Surrogate-model predictions

A complex of Ti on the Al sublattice and C occupying one Al site at nearest-neighbour separation in wurtzite AlN (P63mc) was studied in ML-estimated HSE06 (remark: shallow levels aren't counted), where its ε(-2/-3) above the valence band maximum equals 5.13 eV.

Lu on Hf's site next to Mg on Hf's site in HfO2 (Pca21) was studied in ML-predicted HSE06 (remark: shallow levels aren't counted), where its transition level above valence band (-1/-3) equals 1.57 eV.

A Be atom at an interstitial site beside B substituting for C in 4H-SiC was studied in ML-HSE06 (remark: shallow levels aren't counted), where its position of the +1/-1 level above the VBM equals 2.81 eV.

Within surrogate HSE06, the Hf_Sr-V_O complex in tetragonal SrTiO3 (remark: shallow levels aren't counted) is found to have a ε(+4/+2) referenced to the valence band edge of 3.27 eV.

A complex of Ge substituting for Al and one Co atom in an interstitial position at nearest-neighbour separation in α-Al2O3 (R-3c) was studied in ML-HSE06 (remark: shallow levels aren't counted), where its transition level above valence band (+4/+3) equals 0.43 eV.

One Co atom in an interstitial position directly beside Cl substituting for Si in diamond cubic Si was studied in ML-estimated HSE06 (remark: shallow levels aren't counted), where its +2/+1 level relative to the VBM equals 0.38 eV.

Within estimated HSE06, the As_O-Ga_i complex in β-Ga2O3 (remark: shallow levels aren't counted) is found to have a thermodynamic charge transition level (+4/+2) from the valence band of 1.32 eV.